Rough figures, taken from calculations and perturbed at random

Within approximate HSE06, the barium–carbon complex (Ba<sub>Hf</sub>–C<sub>O</sub>) in m-HfO<sub>2</sub> (remark: the host may rearrange around Ba_Hf–C_O(+6); Ba_Hf–C_O(+6) may not be converged; the host may rearrange around Ba_Hf–C_O(+4); Ba_Hf–C_O(+4) may not be converged) is found to have a (6+/4+) defect level above the top of the valence band of 0.14 eV.